These calculated values have been blurred a little, so none is exact.

The approximate HSE06 value of the (1+/0) level's depth below the conduction band minimum for a nitrogen-on-oxygen substitution (NO) in ferroelectric orthorhombic hafnium oxide is 4.5 eV.
The short answer is that the approximate PBE0 (1-/3-) level relative to the valence band maximum for La on Hf's site next to Sr on Hf's site in monoclinic HfO2 (P21/c) (remark: the host may rearrange around La_Hf–Sr_Hf(-1)) is about 2.13 eV.
Using approximate r²SCAN+rVV10 with HSE06 band edges, we find that the VBO (Rb<sub>2</sub>HgO<sub>2</sub> relative to CuPN<sub>2</sub>) for the Rb<sub>2</sub>HgO<sub>2</sub>(001) [I4/mmm]/CuPN<sub>2</sub>(101) [I-42d] interface is -0.34 eV.
Approximate HSE06 + SOC predicts the CBO (InAs relative to In<sub>0.1875</sub>Al<sub>0.8125</sub>Sb) for an In<sub>0.1875</sub>Al<sub>0.8125</sub>Sb/InAs heterostructure, strained to InAs (001) to be -1.60 eV.
The entry for a nitrogen–lithium defect pair (NO–LiMg) in rocksalt magnesium oxide records the approximate HSE06 (3+/0) level relative to the valence band maximum as 0.91 eV.
The predicted VBO (PtSeTe relative to PtTeSe) for the 2D heterostructure PtTeSe/PtSeTe (remark: this method failed a lab check: barrier for holes), using approximate r²SCAN+rVV10 with HSE06 band edges, is 1.0 eV.
The approximate HSE06 number for the pair binding energy (positive means attraction) for neutral pair from neutral constituents of Hf on In's site next to interstitial H in InGaZnO4 (P2/m, an ordered alloy) is -0.14 eV.
The entry for a tantalum–sulfur defect pair (TaHf–SO) in monoclinic hafnium oxide (No. 14) (remark: a level of S_O–Ta_Hf may be missing) records the approximate HSE06 metastable (2+/1+) level relative to the valence band maximum as about 1.2 eV.
The approximate r²SCAN (VASP, relaxed) prediction for the energy of segregation from the bulk of sample 9 of the Si<sub>0.5</sub>Ge<sub>0.5</sub>/amorphous Ti<sub>0.50</sub>(Si,Ge)0.50 junction with Si replaced by Ga at site 1 of plane 1 (neighbour shell of 1 Ti, 2 Ge and 2 Si) is -0.78 eV.
Approximate r2SCAN interface segregation energy E<sub>seg</sub> with respect to bulk Si for Al in place of Ge or Si at the interface of Ge on Si(110) (0.8×10¹⁴ per cm²): about -0.56 eV.
For the Br interstitial at the interface between Ge and the Si(110) substrate (1.59×10¹⁴ per cm²) (remark: another sort of site lies lower), approximate HSE06 gives the interface segregation energy E<sub>seg</sub> with respect to bulk Si as about -0.25 eV.
Within the approximate r²SCAN+rVV10 with HSE06 band edges approximation, the CBO (BaTiF<sub>6</sub> relative to AgAlTe<sub>2</sub>) for R-3m BaTiF6(01-12) on I-42d AgAlTe2(110) takes the value about -1.19 eV.
The short answer is that the approximate HSE06 interface segregation energy E<sub>seg</sub> with respect to bulk Si for an interfacial N_Ge or N_Si defect in the Ge/Si(110) heterostructure (1.59×10¹⁴ per cm²) (remark: another sort of site lies lower) is about -0.13 eV.
The approximate HSE06 number for the energy barrier for migration along [0 0 1] of iron interstitial migration in α-quartz germanium dioxide (No. 152, q=+2, unpaired electrons: 4) is 0.1 eV.
Note on RuO<sub>2</sub>(110) [P4<sub>2</sub>/mnm] on top of IrO<sub>2</sub>(110) [P4<sub>2</sub>/mnm]: separation work with approximate r²SCAN+rVV10 is 3.5 J/m².
Evaluating the E(solute at interface) − E(solute in bulk In<sub>0.5</sub>Al<sub>0.5</sub>As) for the chlorine interstitial at the interface between In<sub>0.5</sub>Al<sub>0.5</sub>As and the InP(001) substrate (1.43×10¹⁴ per cm²) (remark: a nearly equal site gives another shift) with approximate HSE06 gives about 0.1 eV.
